Throughout this document, values are a machine-learned model's estimates of what the named functional would produce, not calculations or measurements. Some random noise has been added.

Here the segregation energy for an interface between Nb0.9Ti0.1O2.45 and SiGe(100) containing substitutional Bi (remark: an idealized interface; a learned potential made the glass) is given by ML-predicted r²SCAN as -1.4 eV.
For substitutional N on the Si site at the buried interface of ScPt-covered Si(111) (remark: an idealized interface), the best-site segregation energy (interface minus semiconductor interior) expected from ML-predicted r²SCAN is -1.2 eV.
For the W interstitial at the interface of Si(100) with an overlayer of Sr (fcc) (remark: an idealized interface), the ML-predicted r²SCAN minimum segregation energy (interface minus semiconductor interior, at the most favourable site) is -1.7 eV.
Question: For Se on the Si sublattice where Rh2Si meets Si(110) (remark: an idealized interface), what is the dopant segregation energy (positive if the dopant prefers the semiconductor interior to every interface site) in ML-predicted r²SCAN? Answer: -2.06 eV.
Entry for Mn at an interstitial site at the LaRh2 (relaxed from COD 1539384)/Ge(110) interface (remark: an idealized interface): ML-predicted r²SCAN segregation energy per dopant atom = -2.6 eV.
ML-predicted r²SCAN puts the interfacial dopant segregation energy for one Mn atom in an interstitial position in the interfacial region of SiO2/Si(100) (remark: an idealized interface; a learned potential made the glass) at about 0.0 eV.
In this work, the dopant segregation energy for the Ta_i defect placed at the Hf5Ge3-on-Si(111) interface (remark: an idealized interface) at the ML-predicted r²SCAN level is -3.5 eV.
The entry for an extra Cu atom between lattice sites at the interface that Si(100) forms with YIr (remark: an idealized interface) records the ML-predicted r²SCAN minimum segregation energy (interface minus semiconductor interior, at the most favourable site) as about -2.1 eV.
Question: For interstitial W at the Si(100) face beneath a layer of Rh2Sb (relaxed from COD 7222905) (remark: an idealized interface), what is the solute segregation energy (energy with the dopant at its preferred interface site less that with it in the semiconductor) in ML-predicted r²SCAN? Answer: -1.66 eV.
As for substitutional Al on the Si site in the interfacial region of Ta0.8Zr0.2O2.4/SiGe3(001) (remark: an idealized interface; a learned potential made the glass), the bulk-to-interface transfer energy (dopant energy at the best interface site minus that in the semiconductor) with ML-predicted r²SCAN comes out at about -0.66 eV.
Applied to substitutional Ga on the Si site placed at the TiNi2Ga (relaxed from COD 1522461)-on-Si(100) interface (remark: an idealized interface), ML-predicted r²SCAN gives the interface segregation energy as -1.0 eV.
With the ML-predicted r²SCAN functional, the segregation energy per dopant atom for one Cr atom in an interstitial position at the interface of SiGe(100) with an overlayer of GdSi (remark: an idealized interface) works out to -3.8 eV.
Note on the Hf2La2O7/Si(100) interface with an extra H atom between lattice sites (remark: an idealized interface; a learned potential made the glass): segregation energy (dopant energy at the best interface site minus that inside the semiconductor) with ML-predicted r²SCAN is -0.9 eV.
ML-predicted r²SCAN dopant segregation energy (best interface site relative to the semiconductor interior, negative if the interface is preferred) for the Zn_i defect at the boundary between Si(100) and a film of Ge0.3Si0.7O2 (remark: an idealized interface; a learned potential made the glass): -2.8 eV.
Modelling the ZrGe/Si(111) heterointerface hosting interstitial C (remark: an idealized interface) with ML-predicted r²SCAN, one finds that the segregation energy per dopant atom is -2.59 eV.
Within the ML-predicted r²SCAN approximation, the segregation energy (final minus initial energy as the dopant leaves the semiconductor interior for the best interface site) for O at an interstitial site sitting between the Ti (hcp) film and the Ge(100) surface (remark: an idealized interface) takes the value -2.5 eV.
For reference, the ML-predicted r²SCAN segregation energy per dopant atom for an extra Nb atom between lattice sites at the plane of contact between Gd and Si(100) (remark: an idealized interface) is about -2.1 eV.
For a system consisting of an extra F atom between lattice sites at the interface between PrYO3 and Ge(100) (remark: an idealized interface; a learned potential made the glass), the ML-predicted r²SCAN bulk-to-interface segregation energy is -2.6 eV.
